# Properties predicted by machine learning for real and hypothetical materials (not first-principles results)

Within ML-DFT (r2SCAN), CrY3O6 (space group #58) (at 300 K) is found to have a frequency at 90% cumulative lattice thermal conductivity of 211 cm-1.